Estimates, from a fitted model

Columns: ML-estimated highest phonon frequency [cm⁻¹]; ML-estimated atomic volume [Å³]; ML-estimated bulk modulus [GPa]
CoSb$_{3}$AsO$_{8}$: 830 14.85 47.2
Cs$_{0.96}$Sn$_{0.04}$PbBr$_{3}$: 140 38.9 15.8
Be$_{0.2}$Zn$_{0.8}$Se (No. 216): 480 21.5 70
KSn2Br5: 170 31.9 15.4
K$_{4}$Sr$_{2}$Cu$_{3}$Te$_{4}$O$_{19}$: 770 13.76 85
SrCaNbAlO$_{6}$: 850 11.50 167
Ge3CuSnS9: 440 23.2 30.1
NaLaO$_{2}$: 450 15.98 78
EuCu$_{6}$: 250 15.05 90
Cr0.52Te0.48: 220 21.5 54
Ag$_{2}$GeF$_{6}$ (No. 164): 630 13.88 43.3
LiErSe$_{2}$O$_{8}$: 940 12.48 81
CoGa$_{2}$S$_{4}$ (No. 164): 450 19.75 42.4
Rb$_{4}$Si$_{8}$Zn$_{2}$Mn$_{3}$O$_{26}$: 1100 13.80 81
SbSe2: 250 26.8 29.6
Zn$_{2}$NiWO$_{6}$ (No. 14): 820 10.53 171
BaYbTiFeO$_{6}$ (No. 221): 740 12.26 148
Mg(BF$_{4}$)F: 1100 12.24 35.0
Tl6Br4O2: 360 29.3 19.5
GdVBr: 250 24.0 38.9
Mn$_{0.39}$Fe$_{0.61}$CO$_{3}$: 1400 10.10 109
RbVC$_{2}$: 1400 19.91 43.2
MnP4O8: 1200 13.61 41.9
ZrSiSe$_{4}$ (No. 4): 480 24.8 32.0
GdGaRh: 220 19.18 103
CaS$_{0.95}$Te$_{0.05}$: 260 23.5 62
MgGa$_{5}$O$_{8}$: 750 10.73 180
Ir$_{0.84}$Sn$_{0.16}$O$_{2}$: 770 10.85 286
La$_{3}$WCl$_{2.4}$Br$_{0.6}$Se$_{6}$: 330 25.7 48.0
LiAuGe2: 340 17.79 73
CoBr$_{3}$O$_{2}$: 630 21.8 19.9
B$_{0.9}$Sr$_{0.1}$N: 1600 9.92 120